# Learned estimates of DFT results for known or invented materials (not calculations)

Calculations on CaAg2O2 [I41/amd] with ML-r2SCAN meta-GGA yield a static permittivity of 21.
Calculations on Y2PtSe4 [P42/mnm] with ML-r2SCAN and r2SCAN+rVV10 yield a static permittivity of 17.